Machine-learning estimates, not calculations

| Crystal | Space group | System | Theory | Remark | Result |
|---|---|---|---|---|---|
| rutile stannic oxide | P42/mnm | complex formed by a Mn interstitial and Ca substituting for Sn (Mn_i–Ca_Sn) | ML-hybrid DFT (HSE06) | shallow levels aren't counted | trap depth Ec − Et (+/0) 0.64 eV |
| 4H-silicon carbide | - | complex formed by a missing Si atom and Au substituting for C (v_Si–Au_C) | ML-hybrid DFT (HSE06) | shallow levels aren't counted | trap depth Ec − Et (2-/3-) 0.28 eV |
| HZO (HfZrO4) | Pc | complex formed by interstitial O and a missing Zr atom (O_i–v_Zr), atomically ordered alloy | surrogate hybrid DFT (HSE06) | shallow levels aren't counted | trap depth Ec − Et (0/2-) 3.78 eV |
| zinc-blende CdTe | F-43m | As on Cd's site next to Mg on Cd's site | surrogate hybrid DFT (HSE06) | shallow levels aren't counted | trap depth Ec − Et (+/-) 0.35 eV |
| wurtzite aluminum nitride | - | complex formed by Mg substituting for Al and Fe substituting for Al (Mg_Al–Fe_Al) | ML-predicted hybrid DFT (HSE06) | shallow levels aren't counted | trap depth Ec − Et (0/-) 4.51 eV |
| α-gallium(III) nitride | - | complex formed by Re substituting for Ga and Ni substituting for Ga (Re_Ga–Ni_Ga) | ML-estimated hybrid DFT (HSE06) | shallow levels aren't counted | trap depth Ec − Et (0/-) 0.27 eV |
| wurtzite ZnO | P63mc | Si on Zn's site next to Zr on Zn's site | ML-estimated hybrid DFT (HSE06) | shallow levels aren't counted | trap depth Ec − Et (4+/2+) 0.39 eV |
| hafnium dioxide (HfO2) | Pca21 | complex formed by F substituting for O and Ca substituting for Hf (F_O–Ca_Hf) | estimated hybrid DFT (HSE06) | shallow levels aren't counted | trap depth Ec − Et (-/3-) 0.3 eV |
| monoclinic ZrO2 | P21/c | Mn on Zr's site next to interstitial Li | ML-estimated hybrid DFT (HSE06) | shallow levels aren't counted | trap depth Ec − Et (3+/2+) 4.82 eV |
| c-BN | - | S atom occupying a N lattice site next to a Zn atom occupying a B lattice site | estimated hybrid DFT (HSE06) | shallow levels aren't counted | trap depth Ec − Et (+/0) 5.35 eV |
| 2H-tungsten disulphide | P63/mmc | complex formed by Sn substituting for W and O substituting for S (Sn_W–O_S) | surrogate hybrid DFT (HSE06) | shallow levels aren't counted | trap depth Ec − Et (-/2-) 0.94 eV |
| diamond-cubic germanium | - | complex formed by a F interstitial and a substitutional Re dopant (F_i–Re_Ge) | ML-estimated hybrid DFT (HSE06) | shallow levels aren't counted | trap depth Ec − Et (+/0) 0.32 eV |
| cubic cerium(IV) oxide | - | complex formed by Se substituting for O and Sc substituting for Ce (Se_O–Sc_Ce) | estimated hybrid DFT (HSE06) | shallow levels aren't counted | trap depth Ec − Et (7+/5+) 3.1 eV |
| hexagonal lanthanum(III) oxide | - | complex formed by Te substituting for O and Si substituting for La (Te_O–Si_La) | ML-predicted hybrid DFT (HSE06) | shallow levels aren't counted | trap depth Ec − Et (3+/+) 3.52 eV |
| bixbyite indium sesquioxide | Ia-3 | complex formed by Te substituting for O and Li substituting for In (Te_O–Li_In) | estimated hybrid DFT (HSE06) | shallow levels aren't counted | trap depth Ec − Et (0/2-) 0.21 eV |
| α-Al2O3 | R-3c | Na on Al's site next to a vacancy of O | ML-predicted hybrid DFT (HSE06) | shallow levels aren't counted | trap depth Ec − Et (2+/+) 7.74 eV |